Within ML-r2SCAN+U, Mg17CoO18 (space group P-3m1, no. 164) (remark: without LO-TO splitting) is found to have an ω_max(Γ) of 637 cm^-1.
Within ML-r2SCAN+rVV10, CuAu(101) on HfGeO4(001) (scheelite structure) (remark: this method failed a lab check) is found to have an interface separation energy of 0.71 J m⁻².
Within ML-r2SCAN+rVV10, Sr2OF2 (space group C2/m, no. 12) is found to have an electron band mass of 0.53 mₑ.
Ba2LaBTe5 (space group Cmc21, no. 36) was studied in ML-r2SCAN+rVV10, where its effective mass (holes) equals 0.82 mₑ.
amorphous Si47Sc27Mg26 oxide was studied in ML-r2SCAN (remark: a learned potential made the glass), where its formation energy E_f equals -3.13 eV/atom.
Within ML-r2SCAN+rVV10, the (111) surface of Ti4VRu5 (space group P4/mmm) is found to have a surface formation energy of 3.20 J m⁻².
Within ML-r2SCAN with hybrid band edges, Al0.6P0.4O1.9/4H-SiC (remark: a learned potential made the glass; this method failed a lab check) is found to have an electron tunneling barrier of 2.56 eV.
Within ML-RPBE, a (11-21)-oriented surface of DyPtPb (space group P-62m, no. 189) is found to have a C adsorption energy (RPBE) of 3.31 eV.
non-crystalline Nb-Bi-Zr-O (cation ratio Nb:Bi:Zr = 48:33:19) was studied in ML-r2SCAN (remark: a learned potential made the glass), where its low-frequency dielectric constant equals 26.3.
Within ML-r2SCAN, a (10-11)-oriented surface of Mo2GaC (space group R3m, no. 160) is found to have a surface formation energy of 2.01 J m⁻².
the TiSi2(010) (Cmcm)/BaZrO3(100) (Pm-3m) interface was studied in ML-r2SCAN+rVV10 (remark: this method failed a lab check), where its work of separation per unit area equals 1.66 J m⁻².
Within ML-HSE06 with spin–orbit coupling, In0.625Al0.0625Ga0.3125As0.8125Sb0.1875/GaAs on InP(001) (remark: this method failed a lab check) is found to have an E_v(In0.625Al0.0625Ga0.3125As0.8125Sb0.1875) - E_v(GaAs) of 0.09 eV.
non-crystalline Ga-Sn-Zn-O (cation ratio Ga:Sn:Zn = 44:34:22) was studied in ML-r2SCAN (remark: a learned potential made the glass), where its low-frequency dielectric constant equals 13.3.
A V_{Se} center in Ta2Pd3Se8 (space group Pbam, no. 55) (at the chemical potential limit most favorable to the defect) was studied in ML-r2SCAN with HSE06 band edges (remark: further charges may be stable), where its ΔH_f (E_F = E_VBM + E_g/2) equals 1.31 eV.
Within ML-r2SCAN, the (0001) surface of Li2S3Zn2 (space group R-3m) is found to have a surface formation energy of 0.28 J m⁻².
A N_{O} center in ordered Ge0.25Si0.75O2 (space group P3221, no. 154) was studied in ML-r2SCAN with HSE06 band edges (remark: further charges may be stable), where its (1-/0) defect level above the top of the valence band equals 3.60 eV.
Within ML-HSE06 with spin–orbit coupling, the In0.125Ga0.875Sb/In0.75Al0.25As0.875Sb0.125 interface grown on InP(001) (remark: this method failed a lab check) is found to have an E_v(In0.125Ga0.875Sb) - E_v(In0.75Al0.25As0.875Sb0.125) of 0.78 eV.
CaRuGa4 (space group Pmma) was studied in ML-r2SCAN, where its plasma energy ħω_p equals 3.89 eV.
Within ML-r2SCAN, the interface between W2B and H-terminated diamond(111) is found to have an interface energy of 2.33 J m⁻².
Within ML-r2SCAN with hybrid band edges, Be0.8Hf0.2O1.2/InSb (remark: a learned potential made the glass; this method failed a lab check) is found to have an electron tunneling barrier of 4.05 eV.
Within ML-r2SCAN, amorphous bismuth-potassium (55 at.% Bi and 45 at.% K) (remark: a learned potential made the glass) is found to have a ΔE_f of -0.28 eV/atom.
the Ga2O3(11−20) (corundum type)–Co(0001) interface was studied in ML-r2SCAN+rVV10 with HSE06 band edges, where its φ_Bn equals 0.89 eV.
Within ML-r2SCAN+rVV10, double-layer InOCl (remark: this method failed a lab check) is found to have a separation energy per unit area of 0.211 J m⁻².
Within ML-r2SCAN, the Bi–Ir exchange defect in BiScIrO6 (space group Pmmm, no. 47) (charge: 0) is found to have a formation energy of a pair of neighbouring anti-site defects of 1.59 eV.
LiZn2InO4 (space group I4/mmm) was studied in ML-HSE06, where its estimated band-gap energy equals 2.56 eV.
Within ML-r2SCAN+rVV10, Sb(0001) on Ta-ended Ta2B(001) (CuAl2 structure) (remark: this method failed a lab check) is found to have an interface separation energy of 2.21 J m⁻².
Within ML-r2SCAN+U and HSE06, ScCrF5 (space group C2/m, no. 12) is found to have a static dielectric constant κ of 6.40.
Within ML-r2SCAN, Pd5In2Au (space group Pbam) is found to have a plasma energy ħω_p of 4.39 eV.
Ba9B2Ti12O36 (space group Cm, no. 8) was studied in ML-r2SCAN, where its static dielectric constant κ equals 40.8.
KSbO3 (space group Fd-3m, no. 227) was studied in ML-r2SCAN, where its effective mass (holes) equals 3.8 mₑ.
the spinel-structured MgGa2O4(001)–K(110) interface was studied in ML-r2SCAN+rVV10 with HSE06 band edges, where its φ_Bn equals 0.22 eV.
Within ML-r2SCAN+rVV10, a (021)-oriented surface of LaW2AsO9 (space group C2/c, no. 15) is found to have a VBM depth below vacuum of 7.43 eV.